Rough figures, taken from calculations and perturbed at random.

The approximate HSE06 value of the association energy (neutral defects, > 0 is attractive) for Hf<sub>Si</sub>–V<sub>O</sub> in low quartz (silicon dioxide) is about 0.12 eV.
The partition energy ΔE<sub>part</sub> (in Ge relative to in Si) obtained with approximate HSE06 for the H interstitial at the interface between Ge and the Si(111) substrate (at a coverage of 1.95 × 10¹⁴ atoms cm⁻²) is 0.03 eV.
If you need the rigid work of separation for the Ru (11-20)/monolayer GaSe junction (remark: the sheet didn't stay whole), approximate r2SCAN+rVV10 gives about 2.39 J/m².
The approximate r2SCAN (+2/+1) double donor level above the valence band for O<sub>C</sub>–O<sub>C</sub> in C (carbon) (Fd-3m, #227) is about 0.46 eV.
[approximate HSE06] The energy of segregation to the interface from within In<sub>0.5</sub>Al<sub>0.5</sub>As for P in place of As at the interface of In0.5Al0.5As on In0.5Ga0.5As(001) (1.44×10¹⁴ per cm²) is about 0.03 eV.
For a system consisting of Al<sub>Zn</sub>–Cu<sub>Zn</sub> in wurtzite zinc(II) oxide, the approximate PBE0 (+1/0) donor level above the valence band is 2.72 eV.
The approximate r2SCAN+rVV10 with HSE06 band edges number for the band offset CBM(PtSSe) − CBM(PtSe<sub>2</sub>) of a bilayer with PtSSe on top of PtSe<sub>2</sub> is about 0.53 eV.
We consider indium substituted for aluminum or gallium at the interface between Al<sub>0.25</sub>Ga<sub>0.75</sub>N and the GaN(0001) substrate (at a coverage of 2.85 × 10¹⁴ atoms cm⁻²), for which the approximate HSE06 energy of segregation to the interface from within Al<sub>0.25</sub>Ga<sub>0.75</sub>N is 0.00 eV.
Here the band offset CBM(PtTeS) − CBM(Mo<sub>0.75</sub>W<sub>0.25</sub>S<sub>2</sub>) for a bilayer with PtTeS on top of Mo<sub>0.75</sub>W<sub>0.25</sub>S<sub>2</sub> is given by approximate r2SCAN+rVV10 with HSE06 band edges as -1.1 eV.
System: Zn dissolved in Ta at 800 K; functional: approximate r2SCAN; free energy of grain boundary segregation: -0.88 eV.
For the InAsP (81.25% P)/InAsP (37.5% P) interface, coherently strained to (001)-oriented InP<sub>0.9375</sub>Sb<sub>0.0625</sub>, the band offset VBM(InAs<sub>0.1875</sub>P<sub>0.8125</sub>) − VBM(InAs<sub>0.625</sub>P<sub>0.375</sub>) expected from approximate HSE06 + spin-orbit coupling is -0.53 eV.
Checked the approximate HSE06 + spin-orbit coupling change in n-type Schottky barrier height for the Se-for-Ge substitution at site 3 in plane 3 of the a-Ti<sub>0.62</sub>(Si,Ge)0.38-on-Si<sub>0.5</sub>Ge<sub>0.5</sub> contact (coordination 1 Ti + 1 Ge + 2 Si, sample 3) and got -0.5 eV.
Estimated (+2/+1) double donor level above the valence band for As on Si's site next to Te on Si's site in diamond cubic Si (Fd-3m) (approximate r2SCAN): -0.3 eV.
If you need the impurity segregation energy from the bulk for the Al-for-Si substitution in layer 2 of a-Ti<sub>0.50</sub>Si<sub>0.50</sub>/Si interface sample 7 (site 2, NN: 1 Ti + 4 Si), approximate HSE06 + spin-orbit coupling gives about -0.9 eV.
